Surrogate-model predictions

ML-estimated r2SCAN+rVV10 gives Pnma Ba3GeO(010) covered by Fm-3m Au(111) (remark: this method failed a lab check: work of separation) a work of separation per unit area of 1.21 J/m^2.
ML-estimated r2SCAN+rVV10 gives I-42d ZnGeAs2(100) covered by Pnnm OsP2(101) a work of separation per unit area of 1.75 J/m^2.
ML-estimated r2SCAN+rVV10 gives Pnma SrZrO3(010) covered by F-43m ZnSe(100) a work of separation per unit area of 1.19 J/m^2.
ML-estimated r2SCAN+rVV10 predicts that Immm K2PtS2(001) covered by P4/nmm Ta2Se(001) (remark: this method failed a lab check: work of separation) has a work of separation per unit area of 0.3 J/m^2.